Calculated results with some random noise added

## beta-Si3N4 (P63/m), interstitial O and the P-on-Si substitution side by side
approximate HSE06 results
pair binding energy (P_Si(+1) + O_i(-1) → P_Si–O_i(0)): 1.04 eV

## β-Ga2O3, mobile interstitial Ta in the +5 charge state
approximate HSE06 results
remark: In r2SCAN a form with the displaced host atom further from the guest, or the host further rearranged, lies up to 0.3 eV below the lowest compact form; The r2SCAN search in 240 sites also met a path whose top is at only about 1.6 eV
migration barrier (along [0 1 0]): 2.27 eV

## monoclinic ZrO2, Sr occupying one Zr site adjacent to the H_i defect
approximate HSE06 results
remark: the host may rearrange around Sr_Zr–H_i(+2); a lower state of Sr_Zr–H_i(+2) may be missing; the host may rearrange around Sr_Zr(0)
binding energy for Sr_Zr(0) + H_i(+1) + h⁺ → Sr_Zr–H_i(+2): 1.05 eV

## zircon, ZrSiO4, substitutional Al on the Si sublattice paired with P in place of one Si atom
approximate HSE06 results
energy released by the reaction Al_Si(-1) + P_Si(+1) → Al_Si–P_Si(0): 0.47 eV

## bixbyite In2O3 (Ia-3), F_O-F_i pair
approximate HSE06 results
+1/0 charge-state transition energy above the VBM: 0.38 eV

## cubic diamond (C), nearest-neighbour configuration of the Be-on-C substitution and Be occupying one C site
approximate HSE06 results
binding energy (positive if they attract) (Be_C(-1) + Be_C(-1) → Be_C–Be_C(-2)): 2.36 eV

## HfZrO4 (Pc), Si on Hf's site next to W on Hf's site, an ordered alloy
approximate HSE06 results
remark: some electrons of Si_Hf–W_Hf(-6) may be the host's own; Si_Hf–W_Hf(-6) may not be converged; the host may rearrange around Si_Hf–W_Hf(-6); some electrons of Si_Hf(-2) may be the host's own; some electrons of W_Hf(-6) may be the host's own; W_Hf(-6) may not be converged; the host may rearrange around W_Hf(-6)
binding energy with the Fermi level at the conduction band's bottom: 0.12 eV

## silicon, As substituting for Si paired with P on the Si site
approximate HSE06 results
fixed-charge binding energy (q = +2): -1.31 eV

## α-Al2O3, Si_Al-Zr_Al pair
approximate HSE06 results
E(0/-2) − E_VBM: 7.17 eV

## hafnon, HfSiO4, Si at a site normally held by Hf in the first coordination shell of H at an interstitial site
approximate HSE06 results
binding energy (positive if they attract) (Si_Hf(+1) + H_i(+1) → Si_Hf–H_i(+2)): 0.86 eV

## rutile GeO2 (P42/mnm), V_O vacancy beside a F atom occupying an O site
approximate HSE06 results
binding energy (positive if they attract) (F_O(+1) + v_O(0) → F_O–v_O(+1)): 0.81 eV

## monoclinic HfO2 (P21/c), Sn substituting for Hf immediately neighbouring substitutional Ca on the Hf site
approximate HSE06 results
remark: some electrons of Ca_Hf–Sn_Hf(-4) may be the host's own
ε(-2/-4) − E_V: 4.81 eV